Machine-learning estimates, not calculations

ML-estimated r²SCAN+rVV10 run on YbIn(100)/HfH₂(101) finished: work of separation = 1.89 J m-2
ML-estimated r²SCAN+rVV10 run on Pm-3m TiIr3(100) on P63/mmc Tm(10-10) finished: work of separation = 4.83 J m-2